Estimated by a model fitted to DFT

ZnO, defect pair of a Sn dopant on a Zn site and vanadium in an interstitial position by ML-estimated HSE -> binding energy (positive if they attract) (Sn_Zn(+2) + vanadium_i(+1) → Sn_Zn–vanadium_i(+3)) -0.9 eV
α-Al2O3, Fe on Al's site next to interstitial F by ML-estimated HSE06 -> binding energy at E_F = mid-gap 0.4 eV
crystalline InGaZnO4, with Ga and Zn ordered in rows, complex of a Re_Ga substitution and tungsten on the gallium site by ML-estimated HSE06 -> energy gain upon Re_Ga(+2) + W_Ga(+2) → Re_Ga–W_Ga(+4) -0.98 eV
beta-Ga2O3, complex of a Ge_Ga substitution and substitutional sodium on the gallium sublattice by surrogate HSE06 -> Fermi-level-dependent binding energy at mid-gap 0.97 eV
CaF2 (Fm-3m), +1 state of diffusing Sb interstitials, fluorite-type by surrogate r2SCAN -> activation energy for migration 1.03 eV
wurtzite GaN, nearest-neighbour configuration of the Sr_Ga substitutional defect and the Si-on-Ga substitution by ML-HSE06 (remark: shallow levels aren't counted) -> +1/0 transition level relative to the CBM (downward) 2.81 eV
α-quartz GeO2, complex of a single C atom replacing O and K at an interstitial site at nearest-neighbour separation by surrogate HSE06 -> energy released by the reaction C_O(0) + K_i(+1) → C_O–K_i(+1) 0.36 eV
monoclinic ZrO2, complex of a single Ba atom replacing Zr and the Ta-on-Zr substitution at nearest-neighbour separation by surrogate HSE06 -> binding energy (positive if they attract) (Ba_Zr(0) + Ta_Zr(+1) → Ba_Zr–Ta_Zr(+1)) 0.22 eV